Estimates, from a fitted model

# ML-estimated atomic volume [Å³]
BaMg(SiO3)2, 13.1
Si5AgH3SeS2, 18.9
RbSrLiAs2O7 [P2_1/c], 15.3
Pb0.516Cd0.3662Co0.0318Sr0.085F2, 15.2
K3Fe2S4, 26
ZnPS5, 23
Ba3Cs2Br4O14, 19.4
NdCu2B2, 13.4
Al7H10Sr2Se12N3, 19.6
cesium potassium europium fluoride CsKEu2F8, 17.2
Ca6Mg3Ir2I2O18, 12.3
potassium zinc antimonide K4ZnSb2 [R-3m], 42
LiWP3O9, 12.4
KSbS2F6, 18.6
cesium samarium fluoride CsSmF4, 18.7
Al2Ag8Ge3S6O7, 17.3